Compound	Space group	Case	Theory	Remark	Result
Cmcm TaB(010) on Fd-3m MgIn2S4(100)	-	-	ML-r2SCAN+rVV10 with HSE06 band edges	this method failed a lab check	electron injection barrier 0.46 eV
O₇Rh₂Y₂	Fd3̄m, #227	-	ML-r2SCAN meta-GGA	-	formation energy from the elements -2.31 eV per atom
Ga₀.₅Al₀.₅N/Ga₀.₆₈₇₅In₀.₃₁₂₅N heterojunction, pseudomorphic on GaN(101̄0)	-	-	ML-HSE06+SOC	this method failed a lab check	VBM of Al₀.₅Ga₀.₅N relative to In₀.₃₁₂₅Ga₀.₆₈₇₅N -0.59 eV
Mo6Al5Rh	Immm	(123) surface	ML-GGA-PBEsol	-	surface energy per unit area 2.39 J m⁻²
SiO₂ covered by MoOs	-	-	ML-r2SCAN meta-GGA	a learned potential made the glass	W_sep (unrelaxed) 1.57 J m⁻²
O₆S₂U₂Zr	P1̄, #2	-	ML-r2SCAN+rVV10	-	me* 7.5 mₑ
Ca₂GeO₄	Cmce, #64	(131) slab, from the bulk band edges	ML-HSE06 hybrid DFT	-	ionisation energy 6.86 eV
Cs₄Na₃O₆	C2/m, #12	-	ML-r2SCAN meta-GGA	-	me* 7.9 mₑ
Al0.1875Ga0.8125As0.9375Sb0.0625/In0.75Al0.25P on GaAs(001)	-	-	ML-HSE06+SOC	this method failed a lab check	VBM of Al₀.₁₈₇₅Ga₀.₈₁₂₅As₀.₉₃₇₅Sb₀.₀₆₂₅ relative to In₀.₇₅Al₀.₂₅P 0.53 eV
Ca3Ir(CN)3	P63/m	(0001) surface, from the bulk band edges	ML-HSE06 hybrid DFT	-	ionisation energy 3.51 eV
CuMgSr₂	Amm2, #38	(010) slab	an ML model of the study of adsorption in HSE06 (starting from r2SCAN's structures)	-	hybrid-DFT (HSE06) adsorption energy for *O -2.31 eV
InSb₀.₄₃₇₅P₀.₅₆₂₅/InP heterojunction, pseudomorphic on GaAs₀.₆₈₇₅Sb₀.₃₁₂₅(001)	-	-	ML-HSE06+SOC	this method failed a lab check	VBM of InP₀.₅₆₂₅Sb₀.₄₃₇₅ relative to InP 0.95 eV
Al₃V	I4/mmm, #139	(110) slab	ML-r2SCAN+rVV10	-	workfunction 4.13 eV
LaScO₃/KSbO₃ heterojunction, pseudomorphic on LaScO₃(001)	-	-	an ML model of a dielectric-dependent hybrid+SOC	this method failed a lab check	VBM of LaScO₃ relative to KSbO₃ 0.15 eV
Ga₀.₄₃₇₅Al₀.₅₆₂₅P/Al₀.₃₇₅Ga₀.₆₂₅As₀.₀₆₂₅P₀.₉₃₇₅ heterojunction, pseudomorphic on GaP(001)	-	-	ML-HSE06+SOC	this method failed a lab check	VBM of Al₀.₅₆₂₅Ga₀.₄₃₇₅P relative to Al₀.₃₇₅Ga₀.₆₂₅As₀.₀₆₂₅P₀.₉₃₇₅ -0.17 eV
RbSe₂Sm	R3̄m, #166	(0001) slab, from the bulk band edges	ML-r2SCAN+rVV10	4f levels left out	ionisation energy 1.93 eV